Neural-network predictions for materials that may not exist.

amorphous Sn80Zn13Ge5In2 oxide by ML-r²SCAN+rVV10 (remark: a learned potential made the glass) → dens. 6.4 g/cm3
CrNi15Ge4 (P4/mmm) by ML-r2SCAN → formation enthalpy -0.2 eV per atom
CrBe/ZrO2 by ML-r2SCAN (remark: a learned potential made the glass; this method failed a lab check) → WF_eff 4.0 eV
Lu5TaGeC2 (P4/nmm) by ML-r2SCAN → predicted VBM–CBM gap 0.0 eV
ordered Na1.5Li0.5O (Ibam), Au dopant on an O site by ML-HSE06 (remark: further charges may be stable) → (+1/0) CTL above the VBM 1.9 eV
Ge3(BO3)2 (Pnnm) by ML-HSE06 → ε∞ 3.5
NaCaMg2Au10 (Amm2) by ML-r2SCAN → predicted VBM–CBM gap 0.0 eV
YOCl (Fddd) by ML-HSE06 → ε∞ 3.3
CdTe(110)/MoSe2(0001) by ML-r²SCAN+rVV10 (remark: this method failed a lab check) → interface separation energy 0.2 J/m^2
MgHgS2 (I-42d), (102) surface, from the bulk band edges by ML-HSE06 → ionization potential (IP) 6.8 eV
AlZrAs glass (atomic ratio Al:Zr:As = 20:3:77) by ML-r2SCAN (remark: a learned potential made the glass) → low-frequency dielectric constant 15
Ge7Sn with a P0.7In0.3O2.2 overlayer by ML-r²SCAN with hybrid band edges (remark: a learned potential made the glass; this method failed a lab check) → conduction band offset (barrier for electrons) 3.1 eV
K0.5Na0.5Ta0.75Nb0.25O3/Sr0.5Pb0.5HfO3 heterojunction, strained to PbSnO3 (001) by an ML model of a dielectric-dependent hybrid + SOC (remark: this method failed a lab check) → Ev(K0.5Na0.5Ta0.75Nb0.25O3) - Ev(Sr0.5Pb0.5HfO3) -0.8 eV
amorphous Zr58Hf18Al17Si7 oxynitride with 48% N by ML-r²SCAN+rVV10 (remark: a learned potential made the glass) → formation energy -2.6 eV per atom
Si0.28125Ge0.71875/In0.1875Ga0.8125As heterojunction, strained to GaAs0.125Sb0.875 (110) by ML-HSE06 + SOC (remark: this method failed a lab check) → Ec(In0.1875Ga0.8125As) - Ec(Si0.28125Ge0.71875) -0.1 eV
PtGeSe(010)/Ge(100) interface by ML-r²SCAN+rVV10 with HSE06 band edges → Ev(PtGeSe) - Ev(Ge) -0.7 eV
Al8GeO14 (Pmc21) by ML-PBE0 (remark: without LO-TO splitting) → highest optical phonon frequency at Γ 1037 cm-1
RhGeS3 (P21/m) by ML-r²SCAN+rVV10 → Drude plasma frequency 2.0 eV
Cu2ZnSiS4 (Pc) by ML-r²SCAN+D4 → predicted VBM–CBM gap 2.2 eV
Cu2SrSnTe4 (I-42m), interstitial Cl by an ML model of the study of a defect (r²SCAN+rVV10, against HSE06's band edges) (remark: further charges may be stable) → defect formation energy (DFE) with EF at the center of the band gap, under defect-favoring growth conditions 1.8 eV
Al2CrTi2O8 (C2/m) by ML-HSE06 → ε∞ 4.4
Ba3AlAs3 (Pnma) by ML-HSE06 → ε∞ 8
σ-Ta11Al4 (111) surface by ML-r2SCAN → surface energy σ 2.6 J/m^2
Ta6Mn4B3W4 (P63mc), (10-13) surface by ML-r2SCAN → work function 4.2 eV
Co2ZrGe4O12 (P4/nbm) by ML-r²SCAN+U and HSE06 → static relative permittivity 11
SrAu7In2Si2 (C2/m), (110) surface by ML-r2SCAN → work function 4.1 eV
NaBiSe2 (R-3m), evaluated at temperature T = 300 K by ML-r2SCAN → phonon thermal conductivity of the isotopically pure crystal 1.5 W/m·K
AgMgScMoO6 (P21) by ML-r2SCAN → bulk modulus 138 GPa
Ca2AlGe2 (P4/mbm) by ML-r2SCAN → Drude plasma frequency 3.5 eV
monolayer InSe on Ni(100) by ML-r²SCAN+rVV10 → ideal work of separation (unrelaxed) 1.9 J/m^2
β-Al0.25In0.25Ga1.5O3/β-In0.25Ga1.75O3 on β-Al1.25Ga0.75O3(010) by an ML model of a dielectric-dependent hybrid + SOC (remark: this method failed a lab check) → Ec(β-In0.25Ga1.75O3) - Ec(β-Al0.25In0.25Ga1.5O3) -0.2 eV
MgTi5Ir3 (10-10) surface (P63/mcm) by ML-RPBE → hydrogen adsorption energy calculated with the RPBE functional -0.9 eV